Neither calculated nor measured, every value below is a machine-learned model's estimate of what the named method would find. Some random noise has been added.

Q: What is the ML-r2SCAN interface segregation energy for Zn on the Si sublattice located at the Si(110)/Ni2Ge boundary (remark: an idealized interface)? A: -1.8 eV.
If ML-r2SCAN is used for an interstitial Ru atom at the interface that Si(110) forms with TiN (remark: an idealized interface), the resulting energy of segregation (dopant at the optimal interface site minus dopant in the semiconductor) is about -3.2 eV.
The ML-r2SCAN functional places the segregation energy (best interface site versus semiconductor bulk, negative values favour pile-up) for a single S atom replacing Ge at the junction of YSb and Ge(001) (remark: an idealized interface) at -2.69 eV.
The ML-HSE06 association energy (energy released on pairing, with all species neutral) for the nearest-neighbour pair of the Pd_B substitutional defect and substitutional Si on the N site in BN (F-43m) is 2.1 eV.
According to ML-HSE06, the pairing energy (isolated neutral defects minus neutral pair, positive if bound) for one Ba atom in place of a host Si atom next to Au on the Ge sublattice in SiGe, ordered as zinc blende (the real alloy is random) equals 1.4 eV.
System: interstitial Ti sitting between the amorphous SiO1.22N0.52 film and the Si(001) surface (remark: an idealized interface; a learned potential made the glass); functional: ML-r2SCAN; interfacial dopant segregation energy: -1.0 eV.
What does ML-r2SCAN give for the work of separation (relaxed separated slabs minus the joined interface, per unit area, with the impurity on its preferred side) of an overlayer of In(101) on polar orthorhombic hafnia-type HfO2(100) with N at 0.62 monolayer coverage at the buried interface (remark: not checked against measurements)? about 1.0 J/m2.
The entry for an interface between YSb and Si(111) containing an extra vanadium atom between lattice sites (remark: an idealized interface) records the ML-r2SCAN interfacial dopant segregation energy as -1.3 eV.
The entry for Cu on the Ga sublattice adjacent to Ru at a site normally held by Ga in GaAs (F-43m) records the ML-HSE06 binding energy (drop in energy from two distant neutral defects to one neutral pair) as -0.1 eV.
For a complex of Sn substituting for Ge and the Ta_Ge substitutional defect at nearest-neighbour separation in SiGe, the neutral complex binding energy at the ML-HSE06 level of theory is 0.69 eV.
At the ML-HSE06 level, the neutral-pair binding energy for one Ni atom in place of a host Si atom adjacent to Fe at an interstitial site in SiGe (F-43m) is 1.7 eV.
